Machine-learning estimates for real and hypothetical materials (not calculations).

We ran ML-r²SCAN on the neutral platinum vacancy (VPt) in Pt3Sn (space group Pm-3m) (Pt-rich) and found that its formation energy is 0.62 eV.
We ran ML-r2SCAN+U on Cs2NaWF6 (space group Fm-3m) and found that its hole mass is 20.1 m_e.
When NiI2O4 (space group P42/mbc) (at 300 K) is calculated with ML-r2SCAN+U, the isotopically pure lattice thermal conductivity is 2.64 W/(m K).
We ran ML-r²SCAN on Ag2GaAlTe4 (space group I-4) and found that its electronic permittivity by r2SCAN is 8.7.